Estimates from a network trained on simulations for possibly hypothetical materials.

formula; space group; method; vibrational free energy (600 K) [meV/atom]
Au₂CdSiTe₄; I4̄2m; ML-r2SCAN+rVV10; -237
SrTi₃Cd₂In₆O₁₈; P2₁; ML-r2SCAN; -62
Br₂O(SeO₃)₂; Pba2; ML-r2SCAN+rVV10; -76
pyrite-type Ir₃Te₈; R3̄; ML-r2SCAN; -188
Y₃Tm₄GaO₁₂; P1; ML-r2SCAN; -63
KLiTe; Pnma; ML-r2SCAN+rVV10; -182
KSi₂Bi₃O₉; P6₃/mmc; ML-r2SCAN+U; -67
Ba₃Nd₂PuPdNO₈; P1̄; ML-r2SCAN; -113
Ti2Zn; I4/mcm; ML-r2SCAN; -139
Bi₃AuO₂S₃; Pnma; ML-r2SCAN; -171
FrZnOF₃; Pbam; ML-r2SCAN+U; -146
K₂NiF₆; Fm3̄m; ML-r2SCAN+U; -99
alpha-K₂Cr₂O₇; -; ML-r2SCAN; -75
Ni₄Si₃; Pnma; ML-r2SCAN; -90
YGaO₂; R3̄m; ML-r2SCAN; -97
Lu₆IrO₁₂; R3̄; ML-r2SCAN; -66
RbKC₄N₆; C2/c; ML-r2SCAN; -39
AgZnTe₂; I4̄2d; ML-r2SCAN+rVV10; -239
ZrMgS₄; P2/c; ML-r2SCAN+U; -107
Sc₄Se₃Te₃; Pmc2₁; ML-r2SCAN+rVV10; -178
ScPaSe₄; C2/m; ML-r2SCAN+rVV10; -185
CdCu2Ge4PtS9; P-1; ML-r2SCAN; -137
C16 Zr₂Rh; -; ML-r2SCAN; -187
Hf₈CdCo₇Cu₄Sn₇; Cmmm; ML-r2SCAN; -170